{"compound": "Mg2CaThO6", "space_group": "P21/c", "method": "ML-r2SCAN", "predicted band gap [eV]": 1.25}
{"compound": "hexagonal tantalum disulfide (0001)/cubic strontium oxide (100) contact, fit 2", "method": "ML-r²SCAN+rVV10 with HSE06 band edges", "remark": "this method failed a lab check", "electron barrier [eV]": 3.93}
{"compound": "Sr₂HfO₄", "space_group": "Pbam", "system": "one hafnium and one strontium atom with their lattice sites swapped, charge: 0", "method": "ML-r2SCAN", "energy to exchange two nearby atoms [eV]": 1.89}
{"compound": "Zn0.1875Cd0.8125Te/Cd0.0625Mg0.9375Te on CdTe(001)", "method": "ML-HSE06 with spin–orbit coupling", "remark": "this method failed a lab check", "electron barrier from the first layer into the second [eV]": 0.86}
{"compound": "CaRhZn", "space_group": "Cmcm", "method": "ML-r2SCAN", "plasma frequency [eV]": 4.21}
{"compound": "HfMo on hafnium oxide", "method": "ML-r2SCAN", "remark": "a learned potential made the glass; this method failed a lab check", "effective work function [eV]": 3.58}
{"compound": "FeV₂O₅", "space_group": "P3₁21", "method": "ML-r²SCAN+U+rVV10", "energy of formation [eV per atom]": -2.21}
{"compound": "LiBi₂", "space_group": "Pnnm", "system": "one lithium and one bismuth atom with their lattice sites swapped, charge: 0", "method": "ML-r2SCAN", "energy to exchange two nearby atoms [eV]": 0.96}